Surrogate-model predictions

tetragonal LaOF(100) with a hexagonal Re(0001) overlayer by surrogate r2SCAN+rVV10 (remark: this method failed a lab check: work of separation) -> work of separation 1.1 J/m²
tetragonal Mo5Ge3(110) with a tetragonal Nb5Se4(100) overlayer by surrogate r2SCAN+rVV10 -> work of separation 1.6 J/m²